Machine-learning estimates, not calculations

Compound  Theory  Remark  Work of separation [J/m²]
cubic CsBr (100) with an orthorhombic V3B4 (110) overlayer  ML-estimated r2SCAN+rVV10  this method failed a lab check: work of separation  0.49
CsCl-type SmRh (110) with a cubic YPt3 (111) overlayer  ML-estimated r2SCAN+rVV10  -  3.15
orthorhombic Nb2B3 (010) with a hexagonal TaSi2 (10-10) overlayer  ML-estimated r2SCAN+rVV10  -  3.97
TaN (11-20) [P-62m] with an A15 Nb3Te (110) overlayer  ML-estimated r2SCAN+rVV10  -  3.97
trigonal AgScSe2 (10-12) with a CsCl-type NdZn (110) overlayer  ML-estimated r2SCAN+rVV10  this method failed a lab check: work of separation  1.5
cubic PbS (110) with a tetragonal PbTiO3 (100) overlayer  ML-estimated r2SCAN+rVV10  -  0.8
cubic VN (100) with a hexagonal LiPd (0001) overlayer  ML-estimated r2SCAN+rVV10  -  1.88
fluorite-type NiSi2 (111) with a monoclinic TaTe2 (20-1) overlayer  ML-estimated r2SCAN+rVV10  -  0.69
C2/m NbAs2(20-1) on C2/m MgMoO4(110)  ML-estimated r2SCAN+rVV10  this method failed a lab check: work of separation  0.41
orthorhombic ScGe2 (010) with a tetragonal Sn (101) overlayer  ML-estimated r2SCAN+rVV10  -  1.61
rhombohedral KPrS2 (10-14) with a tetragonal CuInSe2 (110) overlayer  ML-estimated r2SCAN+rVV10  -  0.51
hexagonal Be (0001) with a NaTl-type LiGa (100) overlayer  ML-estimated r2SCAN+rVV10  -  1.82
spinel ZnAl2S4 (111) with a Td-WTe2 (001) overlayer  ML-estimated r2SCAN+rVV10  this method failed a lab check: work of separation  0.67
hexagonal CuS (0001) with a rhombohedral As (0001) overlayer  ML-estimated r2SCAN+rVV10  -  1.13
orthorhombic ThSe2 (001) with a trigonal Sb2Te (0001) overlayer  ML-estimated r2SCAN+rVV10  this method failed a lab check: work of separation  0.66
P63/mmc Ta3AlC2(0001) on Pm-3m VRh3(100)  ML-estimated r2SCAN+rVV10  -  5.99
orthorhombic YGe (010) with a tetragonal ZrAl3 (101) overlayer  ML-estimated r2SCAN+rVV10  -  2.22
orthorhombic TiSi (001) with a hexagonal Zr (0001) overlayer  ML-estimated r2SCAN+rVV10  -  3.38
rhombohedral KNdTe2 (10-14) with a cubic ScPtSb (110) overlayer  ML-estimated r2SCAN+rVV10  -  0.84
tetragonal V5Si3 (110) with a hcp Os (0001) overlayer  ML-estimated r2SCAN+rVV10  -  5.93
trigonal HfS2 (0001) with a cubic YIr2 (111) overlayer  ML-estimated r2SCAN+rVV10  this method failed a lab check: work of separation  1.86
orthorhombic CrB (111) with a rock-salt TbTe (100) overlayer  ML-estimated r2SCAN+rVV10  -  1.77
rhombohedral CaCN2 (11-20) with a scheelite CaWO4 (112) overlayer  ML-estimated r2SCAN+rVV10  -  0.77
Rh(001) on Sr-ended SrZrO3(010) (orthorhombic perovskite structure)  ML-estimated r2SCAN+rVV10  this method failed a lab check: a work of adhesion's change between two substrates  1.35